Please note that all values here are machine-learned estimates of the indicated method's results, not actual calculations or measurements. Some random noise has been added.

In the surrogate HSE06 description of the first-neighbour pair formed by one W atom in place of a host Ce atom and substitutional Li on the Ce site in CeO2, the complex binding energy (sum of the two neutral formation energies minus that of the neutral pair) is about 0.7 eV.
For Ge containing interstitial Ta and one Mn atom in an interstitial position as nearest neighbours (remark: all defects neutral), the defect-defect binding energy at the surrogate HSE06 level of theory is 2.3 eV.
Property: interfacial work of separation; system: the Pt(111)/PdCoO2(01-12) (delafossite structure) boundary decorated with 1.3e15 Mn atoms per square centimetre (remark: not checked against measurements); surrogate r2SCAN value: 3.0 J/m2.
Estimated interface segregation energy for Bi on the Ge sublattice in the interfacial region of NbN/Ge(001) (remark: an idealized interface) (surrogate r2SCAN): -1.4 eV.
Note that the surrogate r2SCAN relaxed adhesion energy (work per area to split the interface, minimized over which surface keeps the impurity) for BaO-ended cubic perovskite-type BaZrO3(001) covered first with 9.5 atoms/nm² of B and then with Ru(0001) (remark: not checked against measurements) is about 2.5 J/m².
For an interstitial Sc atom paired with a single Cd atom replacing Si at nearest-neighbour distance in SiGe, ordered as zinc blende (the real alloy is random), the surrogate HSE06 binding energy (neutral pair relative to its separate neutral parts, positive if bound) is 1.6 eV.
Property: solute segregation energy (energy with the dopant at its preferred interface site less that with it in the semiconductor); system: interstitial Ti at the Si(001) face beneath a layer of ScNiSi (relaxed from COD 1523283) (remark: an idealized interface); surrogate r2SCAN value: about -1.86 eV.
The interstitial detachment energy (cost of moving the added interstitial far from the cluster, all species neutral) for the defect in germanium made by adding an extra Ni atom between lattice sites to a vacancy decorated with two Mg on adjacent substitutional sites, according to surrogate HSE06, is 1.7 eV.
We report the surrogate r2SCAN solute segregation energy (energy with the dopant at its preferred interface site less that with it in the semiconductor) for the Zr_i defect sitting between the Yb film and the SiGe(001) surface (remark: an idealized interface) as about -1.3 eV.
If you need the binding energy (separated minus paired, all defects neutral) for a defect pair in monolayer MoTe2 with substitutional Al on the Te site next to the C_Mo substitutional defect, surrogate HSE06 gives 2.41 eV.
For the pair binding strength (energy by which the neutral pair lies below its separate neutral constituents) for Ge containing Sb occupying one Ge site and vanadium on a host lattice site as nearest neighbours, the surrogate HSE06 value is 0.7 eV.
For a system consisting of a single Ta atom replacing Ge and the Ag interstitial in adjacent positions in the GeO2 (P42/mnm) lattice (remark: all defects neutral), the surrogate HSE06 binding energy is about 0.4 eV.
Estimated binding energy (drop in energy from two distant neutral defects to one neutral pair) for a complex of Mn on the Zn sublattice and an extra Cu atom between lattice sites at nearest-neighbour separation in zinc-blende ZnTe (surrogate HSE06): 1.0 eV.
[surrogate r2SCAN] The segregation energy (negative when the best interface site is more stable than a site inside the semiconductor) for an interface between ZrGe2 and Ge(111) containing the C interstitial (remark: an idealized interface) is -2.1 eV.
Going by surrogate r2SCAN, the work of adhesion (energy per area to part the interface into relaxed surfaces, leaving the impurity where the energy is lower) for TaN-ended Ta2N(-12-11) (ε-Fe2N structure) coated with Ag(111), with 8.8e14 atoms/cm² of Cl at the boundary (remark: not checked against measurements) should be 0.11 J/m2.
Turning to the Pt(111)/polar orthorhombic hafnia-type ZrO2(210) boundary decorated with B at a dose of 1.4e15 cm^-2 (remark: not checked against measurements), the surrogate r2SCAN interfacial work of separation (both surfaces relaxed, impurity retained by the one that binds it more strongly) amounts to 1.8 J/m2.
Going by surrogate r2SCAN, the interfacial dopant segregation energy for the amorphous Ti0.8B0.2O1.63N0.18/SiGe(001) interface with an extra Cr atom between lattice sites (remark: an idealized interface; a learned potential made the glass) should be -0.25 eV.
We report the surrogate r2SCAN best-site segregation energy for an interface between Lu3Si5 and Ge(110) containing an interstitial Sc atom (remark: an idealized interface) as -1.9 eV.
